A fitted model's guesses (not calculations):

Hf6Sc4N2O3 (P63/mmc) was studied in ML-r2SCAN, where its plasma energy ħω_p equals 2.5 eV. Within ML-r2SCAN, Rh₆Ga₃In₈Hf₃ (No. 200) is found to have a plasma energy ħω_p of 2.6 eV. HgPd₅P (No. 123) was studied in ML-r2SCAN, where its plasma energy ħω_p equals 4.7 eV. Zr6IrRh5 (Immm) was studied in ML-r2SCAN, where its plasma energy ħω_p equals 5.0 eV.